ML-r2SCAN meta-GGA predicts that ScZn3GaFe6Sn6 in P-4m2 has a shear elastic modulus of 45.3 GPa. ML-r2SCAN meta-GGA predicts that Sn6RhLa2 in Amm2, #38 has a shear elastic modulus of 37.6 GPa. ML-r2SCAN meta-GGA gives SnNi8TlAl2La7 in C2/m, #12 a shear elastic modulus of 22.4 GPa. ML-r2SCAN meta-GGA gives Mn6Be25Fe4O35 in P21/c a shear elastic modulus of 106 GPa. ML-r2SCAN meta-GGA gives Sr2Ca2OsPtO8 in Cmce a shear elastic modulus of 57 GPa. ML-r2SCAN meta-GGA gives Sc2HfC3 in I4/mmm a shear elastic modulus of 113 GPa. ML-r²SCAN+rVV10 gives BiMnK in P4/nmm, #129 a shear elastic modulus of 14.9 GPa. ML-r²SCAN+rVV10 predicts that VBaCsS4 in Pnma, #62 has a shear elastic modulus of 12.8 GPa. ML-r2SCAN meta-GGA predicts that SrGa2Ge in Pnma has a shear elastic modulus of 33.1 GPa. ML-r2SCAN meta-GGA gives Hf3Sc2Si3 in P63/mcm a shear elastic modulus of 87 GPa. ML-r2SCAN meta-GGA predicts that Al18Co8FeMn9 in C2/m, #12 has a shear elastic modulus of 91 GPa. ML-r²SCAN+D4 predicts that Ti3Zr2TeS3Br5 in I-42d, #122 has a shear elastic modulus of 18.9 GPa.